Task: estimate the ML-DFT-r2SCAN result for samarium rhodium germanide (Sm2Rh3Ge5) (Ibam) (remark: 4f levels left out).
Answer: predicted electronic band gap 0.0 eV

Task: estimate the ML-DFT-r2SCAN result for vanadium gallium boride (V3GaB8) (P-6m2).
Answer: predicted electronic band gap 0.0 eV